These calculated values have been blurred a little, so none is exact.

Property: ε(+/0) − Ev; system: B on Si's site next to a vacancy of Si in diamond cubic Si (Fd-3m); approximate r2SCAN value: 0.4 eV.
For the H_{i}–H_{i} complex in θ-Al2O3 (C2/m), approximate PBE0 gives the ε(2+/0) − Ev as 3.58 eV.
The entry for Ge on Al's site next to Si on Al's site in α-Al2O3 (R-3c) records the approximate HSE06 ε(2+/0) − Ev as about 5.13 eV.
Question: For a C_{O} center in orthorhombic HfO2 (Pca21), what is the ε(+/−) − Ev in approximate r2SCAN? Answer: about 2.65 eV.
At the approximate r2SCAN level, the ε(2+/0) − Ev for the Cd_{In}–V_{P} complex in InP is 0.49 eV.
Approximate r2SCAN ε(3+/+) − Ev for the Te_{Si}–Cl_{i} complex in Si (remark: Te_Si–Cl_i(+3) is lower with its parts further apart; at or just beyond a band edge in HSE06): about 0.1 eV.
The approximate r2SCAN ε(+/−) − Ev for the C_{O}–Ga_{i} complex in beta-Ga2O3 (remark: at or just beyond a band edge in HSE06) is about 3.8 eV.
Note that the approximate PBE0 ε(−/2−) − Ev for the Ca_{Zr}–Mg_{Zr} complex in monoclinic ZrO2 (P21/c) (remark: the host may rearrange around Ca_Zr–Mg_Zr(-1); the host may rearrange around Ca_Zr–Mg_Zr(-2)) is 1.56 eV.
